Properties predicted by machine learning for materials that may not exist (not calculations).

We ran ML-r2SCAN, from the Fermi surface on RuAl6 in Cmcm and found that its mean plasma frequency is 3.48 eV.
We ran ML-r²SCAN on Ba3Cd3Cu8As8 in Pm and found that its plasma frequency is 2.56 eV.
We ran ML-r²SCAN on Sr3In2Sn2 in C2/m and found that its plasma frequency is 2.71 eV.
We ran ML-r²SCAN on Hf₃C₂As in #194 and found that its plasma frequency is 4.45 eV.
When Ni₃PdAu₂Al₃ in #157 is calculated with ML-r²SCAN, the plasma frequency is 5.44 eV.
When V₃AuN in #221 is calculated with ML-r²SCAN, the plasma frequency is 2.57 eV.
We ran ML-r²SCAN on Y₁₆Al₃Fe₅ in #166 and found that its plasma frequency is 1.32 eV.
When ordered Zr₃Ta₁.₅Nb₀.₅PbC₃ in #194 is calculated with ML-r²SCAN, the plasma frequency is 3.29 eV.
We ran ML-r²SCAN on TiSbP₃ in #63 and found that its plasma frequency is 2.69 eV.
We ran ML-r²SCAN on Y₄PtIn₃ in #123 and found that its plasma frequency is 3.72 eV.
When CuAg₂Sn₄Pt in #10 is calculated with ML-r²SCAN, the plasma frequency is 6.54 eV.
We ran ML-r²SCAN on LaNiAl in Immm and found that its plasma frequency is 3.04 eV.
When Mg3Sc2GaC12 in P-4 is calculated with ML-r²SCAN, the plasma frequency is 3.29 eV.
When Sc₂Ni₂Si in #15 is calculated with ML-r²SCAN, the plasma frequency is 2.76 eV.
We ran ML-r²SCAN on DyCu₂Al₃ in #191 and found that its plasma frequency is 4.56 eV.
When Ca₆Ag₂Zn in #69 is calculated with ML-r²SCAN, the plasma frequency is 4.29 eV.
When Ca₂₄In₇Pb₄S in #123 is calculated with ML-r²SCAN, the plasma frequency is 1.42 eV.
When La₂₁Sc₅TaBi₉C₁₀ in #88 is calculated with ML-r²SCAN, the plasma frequency is 1.29 eV.
When Sr₃Zr₉Bi₁₆Pt₈ in #166 is calculated with ML-r2SCAN, from the Fermi surface, the mean plasma frequency is 2.04 eV.
We ran ML-r²SCAN on Zr₁₆Ti₇AlNi₁₄N in #46 and found that its plasma frequency is 1.55 eV.
We ran ML-r²SCAN on Sr₆ScTi₃Pd₁₂Au₂ in #65 and found that its plasma frequency is 2.81 eV.
When Ti₃Nb₂Rh₂ in #139 is calculated with ML-r²SCAN, the plasma frequency is 4.09 eV.
When Au₃AlBa in #12 is calculated with ML-r²SCAN, the plasma frequency is 3.78 eV.
We ran ML-r²SCAN on MgZrIn₂ in #139 and found that its plasma frequency is 4.16 eV.
When pyrite-type Ir₃Te₈ in #148 is calculated with ML-r2SCAN+rVV10, the plasma frequency is 2.36 eV.
When RhBi₃Te in #11 is calculated with ML-r2SCAN+rVV10, the plasma frequency is 2.74 eV.
We ran ML-r²SCAN on Zr3GeC in Cmcm and found that its plasma energy in r2SCAN is 3.75 eV.
We ran ML-r²SCAN on Ti3MnZnCo9Si8 in R-3m and found that its plasma frequency is 2.17 eV.
When GdNiGe₃ in #65 is calculated with ML-r²SCAN, the plasma frequency is 3.66 eV.
When Ni9IrGe2 in P4/mmm is calculated with ML-r²SCAN, the plasma frequency is 3.12 eV.
We ran ML-r²SCAN on Ti4Pt4Ge7 in I4/mmm and found that its plasma frequency is 2.35 eV.
When Ta₅Ru₆Ga in #71 is calculated with ML-r²SCAN, the plasma frequency is 3.24 eV.